Machine-learning estimates, not calculations

[ML-estimated r2SCAN+rVV10] TbAsO4(100)/InSe(0001) [P6_3/mmc] junction: work of separation W_sep = 0.27 J/m^2
[ML-estimated r2SCAN+rVV10] TaMoN(001)/Ni5Ge3(110) junction: work of separation W_sep = 1.9 J/m^2
[ML-estimated r2SCAN+rVV10] Tl(0001) on top of Sc-terminated ScB2(11−21) (remark: this method has passed no lab check, and failed one on pairs that react): work of separation W_sep = 1.3 J/m^2
[ML-estimated r2SCAN+rVV10] RuAs2(010)/6H SiC(0001)A junction: work of separation W_sep = 3.02 J/m^2
[ML-estimated r2SCAN+rVV10] SrCl2(110)/AgBr(100) junction: work of separation W_sep = 0.45 J/m^2
[ML-estimated r2SCAN+rVV10] P63/mmc La(0001) on P4/mbm Ta3B2(110): work of separation W_sep = 3.28 J/m^2
[ML-estimated r2SCAN+rVV10] TiIr3(100)/Hf5Ge3(10-10) junction: work of separation W_sep = 5.73 J/m^2
[ML-estimated r2SCAN+rVV10] Fe(110) on Al-ended V2AlC(0001) (211 MAX structure) (remark: this method has passed no lab check, and failed one on pairs that react): work of separation W_sep = 4.09 J/m^2
[ML-estimated r2SCAN+rVV10] InGaP2(001) [zincblende (100)]/ZnIn2Se4(100) junction: work of separation W_sep = 0.85 J/m^2
[ML-estimated r2SCAN+rVV10] P4/mmm CuAu(001) on Pm-3m ThRh3(100): work of separation W_sep = 4.89 J/m^2
[ML-estimated r2SCAN+rVV10] ScPd3(111)/InBi(102) junction: work of separation W_sep = 1.8 J/m^2
[ML-estimated r2SCAN+rVV10] I4/mcm V5Si3(110) on Cmcm InI(001) (remark: this method failed a lab check: work of separation): work of separation W_sep = 1.62 J/m^2
[ML-estimated r2SCAN+rVV10] CoPt(001)/YZn(100) junction: work of separation W_sep = 3.93 J/m^2
[ML-estimated r2SCAN+rVV10] Im-3m Na(111) on P63/m Si3N4(10-10) (remark: this method failed a lab check: work of separation): work of separation W_sep = 1.69 J/m^2
[ML-estimated r2SCAN+rVV10] Imm2 Cu2SnTe3(010) on Fd-3m MgRh2O4(110) (remark: this method failed a lab check: work of separation): work of separation W_sep = 1.64 J/m^2
[ML-estimated r2SCAN+rVV10] Ta(110)/Rb2S(111) junction (remark: this method failed a lab check: work of separation): work of separation W_sep = 0.3 J/m^2